Learned estimates of DFT results for possibly hypothetical materials

## Cs7Sn7Sb7P (Immm)
ML-r2SCAN results
r2SCAN-calculated ε_inf: 6.7

## Rb2HgSiSe4 (#121)
ML-r2SCAN results
r2SCAN-calculated ε_inf: 5.0

## KMgV3O9 (#194)
ML-HSE06 results
high-frequency dielectric constant: 3.1

## Fe7Si2Se9O3 (#2)
ML-r²SCAN+U and PBEsol+U results
high-frequency dielectric constant: 9

## SrMgTe2 (#140)
ML-r²SCAN and r²SCAN+rVV10 results
high-frequency dielectric constant: 6.3

## SrMgS2 (R-3m)
ML-r2SCAN results
r2SCAN-calculated ε_inf: 4.7

## Li9Ta2VSe12 (#4)
ML-HSE06 results
high-frequency dielectric constant: 4.4

## C4H14N2O10W2V2 (#2)
ML-r²SCAN+U and r²SCAN+U+rVV10 results
high-frequency dielectric constant: 3.4

## Mg2HgZn2S5 (Cmc21)
ML-r2SCAN results
r2SCAN-calculated ε_inf: 5.0

## GaNb3O9 (#15)
ML-r2SCAN results
high-frequency dielectric constant: 3.4

## MgWN2 (#160)
ML-r2SCAN results
r2SCAN-calculated ε_inf: 10

## Ca6HfO8 (#225)
ML-r2SCAN results
r2SCAN-calculated ε_inf: 3.4

## Cs2CuNbS4 (Fddd)
ML-HSEsol results
high-frequency dielectric constant: 3.9

## K7LiMg8O12 (P1)
ML-r2SCAN results
r2SCAN-calculated ε_inf: 2.8

## NaAg3HfSe4 (#215)
ML-r2SCAN results
high-frequency dielectric constant: 4.8

## Ca3PbSe2S2 (#166)
ML-r2SCAN results
r2SCAN-calculated ε_inf: 6.2

## BaAgAuGeSe4 (#5)
ML-r²SCAN and r²SCAN+rVV10 results
high-frequency dielectric constant: 7.5

## CrO2Cl2 (#4)
ML-r²SCAN+U and HSE06 results
high-frequency dielectric constant: 3.1

## BaK2GeSe4 (#156)
ML-r2SCAN results
r2SCAN-calculated ε_inf: 4.3

## Na3DyF6 (#14)
ML-HSE06 results
high-frequency dielectric constant: 1.9

## SrSn2O3 (#14)
ML-HSE06 results
high-frequency dielectric constant: 4.9

## LiGeF6 (#148)
ML-r²SCAN and HSE06 results
high-frequency dielectric constant: 2.1

## FeSi2O6 (C2/c)
ML-r²SCAN+U and HSE06 results
high-frequency dielectric constant: 3.3

## Cd4SeS3 (#215)
ML-HSE06 results
high-frequency dielectric constant: 5.4